SnBe8Si2As2Te7 [Pmn21] | ML-r²SCAN | mean κ_lat at 300 K with no phonon–isotope scattering (r2SCAN phonon BTE): 41 W/m·K
crystalline AgPt/a-HfO2 | ML-r²SCAN (remark: a learned potential made the glass; this method failed a lab check) | Φm,eff: 4.90 eV
WB2/β-Ga2O3(100) interface | ML-r2SCAN with HSE06 band edges (remark: this method failed a lab check) | Ec − EF at the interface: 0.27 eV
Ni6ScEr [C2/c] | ML-GGA-PBEsol | shear modulus G: 68 GPa
Cu3Au(111) on TiO2(110) (brookite structure) | ML-r2SCAN+rVV10 with HSE06 band edges | Ec − EF at the interface: 0.43 eV
In0.125Ga0.875As0.625Sb0.375/Hg0.5625Mg0.4375S interface, coherently strained to (110)-oriented InP | ML-HSE06 with spin–orbit coupling (remark: this method failed a lab check) | VBO (In0.125Ga0.875As0.625Sb0.375 − Hg0.5625Mg0.4375S): 1.53 eV
InAlLiTe3 [Cm] | ML-r2SCAN+rVV10 and PBEsol+U | high-frequency dielectric constant: 7.30
MgRh4Sc5 [P4/mmm] | ML-r²SCAN | shear modulus G: 51 GPa
GaTi2Sc3MgO10(21-34) surface [R-3] | ML-r²SCAN | valence band maximum below the vacuum level: 3.87 eV
La3Ga7Al2 [Cmmm] | ML-r²SCAN | incompressibility: 71 GPa
GaAs0.5Sb0.5/In0.125Al0.4375Ga0.4375Sb interface, coherently strained to (001)-oriented InP | ML-HSE06 with spin–orbit coupling (remark: this method failed a lab check) | CBO (In0.125Al0.4375Ga0.4375Sb − GaAs0.5Sb0.5): 0.39 eV
HoTe(100) grown on TiSb2(112), coincidence cell 2 | ML-r2SCAN+rVV10 (remark: this method failed a lab check) | separation work: 1.19 J/m²
W2ZnLa5MgO13Cl5(1-10) surface [P-1] | ML-r2SCAN+rVV10 | surface energy: 0.82 J/m²
GaCaNi2(331) surface [Fm-3m] | ML-r²SCAN | E_vac − EF: 2.86 eV
LaNi4Sn2 [P42/mnm], (211) surface | ML-r²SCAN | E_vac − EF: 3.84 eV
ML HfSe2/ZrSiS | ML-r2SCAN+rVV10 with HSE06 band edges (remark: this method failed a lab check) | Ec − EF at the interface: 0.28 eV
Sr in Pt at 600 K | ML-r²SCAN | grain boundary segregation free energy: -1.50 eV
LaK2RbI6 [Pmmm] | ML-r2SCAN+rVV10 | enthalpy of formation: -1.69 eV/atom
Ta2NiO6(001) surface [Pbcn], from the bulk band edges | ML-r²SCAN | valence band maximum below the vacuum level: 7.54 eV
76.5SiO2-9.3Al2O3-14.2TiO2 glass (mol%) | an ML model of a learned potential | ρ: 2.33 g/cc
Ge25Si12As10Se53 glass | ML-r2SCAN+rVV10 (remark: a learned potential made the glass) | elastic modulus: 21.6 GPa
TlCs3Sb2(100) surface [C2/m] | an ML model of the study of adsorption in HSE06 (starting from r2SCAN+rVV10's structures) | C adsorption energy (HSE06): 4.55 eV
ML GaS/Al(100) | ML-r2SCAN+rVV10 | ideal work of separation (unrelaxed): 0.27 J/m²
RbCl(100)/RuSi(100) interface | ML-r2SCAN+rVV10 with HSE06 band edges | VBO (RbCl − RuSi): -3.78 eV